Surrogate-model predictions for known or invented materials (not calculations):

ML-r2SCAN meta-GGA predicts that MoZn3O6 (No. 193) has an energy of formation of -1.68 eV/atom.
ML-r²SCAN+rVV10 predicts that Y6BiP2Te3 (C2/m) has an energy of formation of -1.65 eV/atom.
ML-r2SCAN meta-GGA gives PdRhCo (No. 156) an energy of formation of 0.05 eV/atom.
ML-r2SCAN meta-GGA gives FeErGe3 (No. 65) an energy of formation of -0.37 eV/atom.